largely disordered BeHf on an a-HfO2 substrate was studied in ML-r2SCAN (remark: a learned potential made the glass; this method failed a lab check), where its Φ_m,eff equals 3.54 eV.
Within ML-r2SCAN, Co3W on an a-HfO2 substrate, interfacial oxygen 4.5 nm⁻² (remark: a learned potential made the glass; this method failed a lab check) is found to have a Φ_m,eff of 4.69 eV.
crystalline Ti3ScN4 on amorphous SiO2 was studied in ML-r2SCAN (remark: a learned potential made the glass; this method failed a lab check), where its Φ_m,eff equals 3.42 eV.
crystalline Ni3TiC4 on an a-Al2O3 substrate, interfacial oxygen 4.5 nm⁻² was studied in ML-r2SCAN (remark: a learned potential made the glass; this method failed a lab check), where its Φ_m,eff equals 4.39 eV.